Estimates, from a fitted model

Columns: ML-estimated rigidity modulus [GPa]; ML-estimated total thermal conductivity [W m⁻¹ K⁻¹]; ML-estimated formation enthalpy [eV/atom]
Ti2ZrCu3O9: 58 2.36 -2.38
CuAuZr (Fm-3m): 52 13.2 -0.44
MnP2: 130 13.6 -0.46
NiFeZr: 63 11.4 -0.36
VAlNb: 80 11.9 -0.27
CeSi11Fe14: 106 6.2 -0.43
Bi3PO6: 33.2 1.35 -1.67
ordered Hf0.75Zr0.25: 48.2 22.7 -0.06